Surrogate-model predictions

Q: What does ML-HSE06 give for the Cl_S-Cl_S pair in zinc-blende ZnS (F-43m)?
A: The binding energy (positive if they attract) (Cl_S(+1) + Cl_S(+1) + 2 e⁻ → Cl_S–Cl_S(0)) is 0 eV.

Q: What does surrogate HSE06 give for the S_C-Cr_i pair in 4H-SiC?
A: The complex binding energy with E_F at the valence band's top is -2.01 eV.

Task: estimate the estimated HSE06 result for a nearest-neighbor pair of the Mg vacancy and Cl at an O site in B1 MgO.
Answer: binding energy of the complex formed via Cl_O(+1) + v_Mg(0) → Cl_O–v_Mg(+1) 1.82 eV

Task: estimate the ML-predicted HSE06 result for Si on Al's site next to Sn on Al's site in wurtzite AlN (P63mc).
Answer: charge-conserving binding energy for Si_Al(+1) + Sn_Al(-1) → Si_Al–Sn_Al(0) 0.81 eV